Machine-learning estimates, not calculations

When Cl occupying one O site next to a single Sn atom replacing Zr in m-ZrO2 is calculated with surrogate HSE06 (remark: shallow levels aren't counted), the distance of the +4/+3 level below the conduction band is 5.2 eV.

When a magnesium atom occupying a zirconium site beside an iron atom occupying a zirconium site in HfZrO4 in Pc (an ordered alloy) is calculated with ML-HSE06 (remark: shallow levels aren't counted), the distance of the +2/+1 level below the conduction band is 5.07 eV.

We ran ML-predicted HSE06 on the Si_Sc-W_Sc complex in bixbyite Sc2O3 (remark: shallow levels aren't counted) and found that its -2/-3 thermodynamic level below the CBM is 0.09 eV.

When the nearest-neighbour configuration of substitutional Zn on the Si site and one C atom in place of a host Si atom in beta-Si3N4 in P63/m is calculated with ML-HSE06 (remark: shallow levels aren't counted), the depth of the -2/-4 level below the CBM is 0.72 eV.

When the nearest-neighbour configuration of one C atom in place of a host O atom and one Al atom in place of a host Si atom in hafnon, HfSiO4 is calculated with ML-HSE06 (remark: shallow levels aren't counted), the +1/0 level below the conduction band minimum is 3.92 eV.

We ran ML-HSE06 on a complex of B on the Al site and Na substituting for Al in wurtzite AlN (remark: shallow levels aren't counted) and found that its transition level below conduction band (0/-1) is 4.35 eV.

When Co at an interstitial site adjacent to one O atom in place of a host C atom in 4H-SiC in P63mc is calculated with estimated HSE06 (remark: shallow levels aren't counted), the +1/0 level below the conduction band minimum is 0.54 eV.

We ran ML-estimated HSE06 on As in place of one N atom paired with a Na interstitial in wurtzite GaN (remark: shallow levels aren't counted) and found that its ε(+2/+1) measured down from the conduction band edge is 3.18 eV.